Learned estimates of DFT results for known or invented materials.

At the ML-DFT-r2SCAN level, the (110) surface of In4GeS4 (Pa-3) (from the bulk band edges) shows an electron affinity of 4.4 eV.
According to ML-DFT-r2SCAN, HfZr<sub>9</sub>In<sub>2</sub>Ag<sub>6</sub>Pt<sub>10</sub> (Amm2) has an interband ε2 (2 eV) of 23.